# ML estimates for materials that may not exist

- monoclinic SiAs₂S₅ in P2/c, No. 13, (111) surface: ML-DFT-r2SCAN surface energy 0.10 J/m2